Surrogate-model predictions for possibly hypothetical materials (not simulated directly)

1. trigonal YCuS2 (P3m1), sulfur-site nitrogen: ML-r2SCAN+rVV10 with HSE06 band edges (remark: further charges may be stable) (0/1-) defect level below the bottom of the conduction band 2.22 eV